Values estimated by a neural network for materials that may not exist (not first-principles results)

We ran ML-r2SCAN on the (100) facet of As4 Ga1 Li1 Si2 (#121) and found that its ionisation energy is 4.88 eV. When lanthanum sesquioxide (La₂O₃) (#206) is calculated with ML-r2SCAN, the average LTC at room temperature excluding isotope scattering, from r2SCAN Boltzmann transport calculations is 6.6 W m-1 K-1. When the (110) surface of NZnMg (F-43m) is calculated with ML-r2SCAN, the workfunction is 3.47 eV. When the (130) surface of SrCO3·H2O (Cmcm) is calculated with ML-RPBE, the adsorption energy of CO calculated with the RPBE functional is -0.07 eV. We ran ML-r2SCAN on Cr1 Ga1 O5 Si1 (#62) and found that its effective mass of a hole (m*h) is 7.5 m_e. We ran ML-r²SCAN+rVV10 on Be4 Se5 Zn1 (#36) and found that its shear modulus G is 49 GPa. When the (114) facet of Cu2 Ge2 Zr1 (#139) is calculated with ML-r2SCAN, the E_surf is 1.06 J/m^2. When the (001) facet of Ag2 Cd1 Si1 Te4 (#82) is calculated with ML-r2SCAN, the E_surf is 0.33 J/m^2.